Estimates for ideal, clean interfaces

Task: estimate the surrogate r2SCAN+rVV10 result for the Rh(001)/MoB₂(101̄4) interface (remark: this method has passed no lab check, and failed one on pairs that react).
Answer: work of separation W_sep 4.49 J/m^2

Task: estimate the surrogate r2SCAN+rVV10 result for Fm3̄m Co₂FeAl(110) on a Pnnm FeAs₂(010) substrate (remark: this method failed a lab check: work of separation).
Answer: work of separation W_sep 2.4 J/m^2

Q: What does surrogate r2SCAN+rVV10 give for Fm3̄m PrH₂(111) on a Pm3̄m KZnF₃(100) substrate (remark: this method failed a lab check: work of separation)?
A: The work of separation W_sep is 1.12 J/m^2.

Task: estimate the surrogate r2SCAN+rVV10 result for P3₁21 GaPO₄(101̄0) on a Pna2₁ BeSiN₂(100) substrate.
Answer: work of separation W_sep 1.71 J/m^2

Q: What does surrogate r2SCAN+rVV10 give for Fm3̄m KCl(100) on a Fm3̄m Rb₂SnCl₆(100) substrate?
A: The work of separation W_sep is 0.15 J/m^2.

Task: estimate the surrogate r2SCAN+rVV10 result for P3̄1c Ti₃O(0001) on a Pm3̄m LaPd₃(111) substrate.
Answer: work of separation W_sep 3.78 J/m^2

Q: What does surrogate r2SCAN+rVV10 give for Pnma NiGe(001) on a P4/mmm CuAu(110) substrate?
A: The work of separation W_sep is 2.39 J/m^2.

Task: estimate the surrogate r2SCAN+rVV10 result for Fd3̄m ZrW₂(100) on a Cmcm ZrSi₂(010) substrate.
Answer: work of separation W_sep 5.34 J/m^2

Task: estimate the surrogate r2SCAN+rVV10 result for I4/mmm La2BiO2(101) on Fm-3m PbF2(111) (remark: this method failed a lab check: work of separation).
Answer: work of separation W_sep 1.24 J/m^2

Q: What does surrogate r2SCAN+rVV10 give for I4/mmm HfH₂(101) on a Fm3̄m Ir(111) substrate?
A: The work of separation W_sep is 4.07 J/m^2.

Task: estimate the surrogate r2SCAN+rVV10 result for Cmcm ZrSi₂(010) on a Cmcm TaB(111) substrate.
Answer: work of separation W_sep 4.21 J/m^2

Task: estimate the surrogate r2SCAN+rVV10 result for the Sr(001)/zinc blende-structured SiC(110) interface (remark: this method failed its lab check).
Answer: work of separation W_sep 1.92 J/m^2

Q: What does surrogate r2SCAN+rVV10 give for P6/mmm ScB₂(101̄1) on a P4/mmm NbRu(111) substrate?
A: The work of separation W_sep is 4.05 J/m^2.

Task: estimate the surrogate r2SCAN+rVV10 result for R3c Ag₃AsS₃(112̄0) on a R3̄m CuCrO₂(11̄02) substrate.
Answer: work of separation W_sep 1 J/m^2

Q: What does surrogate r2SCAN+rVV10 give for F4̄3m InSb(111)A on a Fm3̄m Rb₂S(111) substrate?
A: The work of separation W_sep is 0.4 J/m^2.

Q: What does surrogate r2SCAN+rVV10 give for P4/nmm LaCuOS(001) on an I4₁/amd BaCu₂O₂(001) substrate?
A: The work of separation W_sep is 1.91 J/m^2.

Q: What does surrogate r2SCAN+rVV10 give for Fm3̄m VN(100) on a Fd3̄m CoCr₂O₄(100) substrate (remark: this method failed a lab check: work of separation)?
A: The work of separation W_sep is 2.58 J/m^2.

Q: What does surrogate r2SCAN+rVV10 give for Cmcm ScSi(001) on a R3̄m B(011̄2) substrate (remark: this method failed a lab check: work of separation)?
A: The work of separation W_sep is 3.04 J/m^2.

Task: estimate the surrogate r2SCAN+rVV10 result for Pm3̄m ErMg(100) on a P3̄m1 CaI₂(0001) substrate (remark: this method failed a lab check: work of separation).
Answer: work of separation W_sep 0.5 J/m^2

Task: estimate the surrogate r2SCAN+rVV10 result for Pm3̄m TmTl(111) on an Im3̄m W(111) substrate.
Answer: work of separation W_sep 3.14 J/m^2

Q: What does surrogate r2SCAN+rVV10 give for P6₃/mcm Zr₅Si₃(101̄0) on a Fm3̄m RbCl(110) substrate (remark: this method failed a lab check: work of separation)?
A: The work of separation W_sep is 0.73 J/m^2.

Task: estimate the surrogate r2SCAN+rVV10 result for P63/mmc BN(0001) on R-3 BaSnF6(11-20).
Answer: work of separation W_sep 0.33 J/m^2

Q: What does surrogate r2SCAN+rVV10 give for Pm3̄m ScAl₃(111) on a R3̄ CaSnF₆(112̄0) substrate (remark: this method failed a lab check: work of separation)?
A: The work of separation W_sep is 1.97 J/m^2.

Q: What does surrogate r2SCAN+rVV10 give for Pm3̄m YAg(111) on a Fm3̄m Al(111) substrate?
A: The work of separation W_sep is 2.19 J/m^2.

Q: What does surrogate r2SCAN+rVV10 give for I4/mmm Na2HgO2(001) on P-3m1 Pr2O3(0001)?
A: The work of separation W_sep is 0.75 J/m^2.

Task: estimate the surrogate r2SCAN+rVV10 result for the Sr(111)/tetragonal zirconia-structured HfO₂(001) interface (remark: this method failed a lab check: a work of adhesion's change between two substrates).
Answer: work of separation W_sep 1.27 J/m^2

Task: estimate the surrogate r2SCAN+rVV10 result for P6/mmm SrPd₅(0001) on a Pm3̄m ScPd₃(111) substrate.
Answer: work of separation W_sep 3.55 J/m^2

Task: estimate the surrogate r2SCAN+rVV10 result for P6/mmm NbAu2(10-10) on I4/mcm Hf2Ge(112).
Answer: work of separation W_sep 4.5 J/m^2

Q: What does surrogate r2SCAN+rVV10 give for Fddd TiGe2(111) on Pm-3n V3Ge(100)?
A: The work of separation W_sep is 3.33 J/m^2.

Task: estimate the surrogate r2SCAN+rVV10 result for Fm3̄m Pb(100) on a Pm3̄m KMgF₃(100) substrate (remark: this method failed a lab check: work of separation).
Answer: work of separation W_sep 0.29 J/m^2

Q: What does surrogate r2SCAN+rVV10 give for Fm3̄m Rh₂P(100) on an Im3̄m W(110) substrate?
A: The work of separation W_sep is 5.99 J/m^2.

Task: estimate the surrogate r2SCAN+rVV10 result for Pm3̄m YZn(110) on an I4/mcm BaTe₂(112) substrate (remark: this method failed a lab check: work of separation).
Answer: work of separation W_sep 1.6 J/m^2